{"formula": "Ba4AuP2", "sg": "Imma", "xc": "ML-DFT-r2SCAN", "electrical resistivity at 300 K [μΩ-cm]": 154}
{"formula": "Fe2Ag2SI2Br4", "sg": "P-1", "xc": "ML-DFT-r2SCAN", "formation energy per atom [eV/atom]": -0.5}
{"formula": "YZr6ScC4", "sg": "Amm2", "case": "(104) face", "xc": "ML-DFT-r2SCAN", "vacuum work function [eV]": 3.3}
{"formula": "Fe (iron)", "sg": "Im-3m", "case": "dilute solid solution of ruthenium", "xc": "ML-DFT-r2SCAN", "E_sol relative to the pure solute element [eV]": 0.4}
{"formula": "Ti2Mo3S10", "sg": "Ima2", "case": "N in an interstitial position", "xc": "an ML model of the study of a defect (r2SCAN+rVV10, against HSE06's band edges)", "remark": "further charges may be stable", "defect formation energy E_f (EF at midgap, most favorable chemical potentials) [eV]": 2.4}
{"formula": "hexagonal Nb3S4(10-10)/orthorhombic KCuO2(010) junction, coincidence cell 2", "xc": "ML-r2SCAN+rVV10", "remark": "this method failed a lab check", "separation work [J m-2]": 1.6}
{"formula": "HfZr2GeO8", "sg": "I-42m", "case": "Hf vacancy migration, ion charge: 3, path: the easiest", "xc": "ML-HSE06 on a learned potential's paths", "barrier height for migration [eV]": 3.1}
{"formula": "cubic CoAl(110)/cubic Ca3SnO(100) junction", "xc": "ML-r2SCAN+rVV10", "remark": "this method failed a lab check", "separation work [J m-2]": 1.5}